# Approximate values from a learned model for real and hypothetical materials

At the ML-r2SCAN+rVV10 level, trigonal DyAl2PBr6 (#143) (remark: 4f levels left out) shows an estimated bandgap of 3.18 eV. According to ML-r²SCAN, Ir3InGa2 (P-3m1) has an estimated bandgap of 0.00 eV. According to ML-r2SCAN+rVV10, rhombohedral K5AtCl4 (#166) has an estimated bandgap of 3.14 eV. According to ML-r²SCAN, orthorhombic Mn5Si3Sb2Rh10 (#16) has an estimated bandgap of 0.00 eV.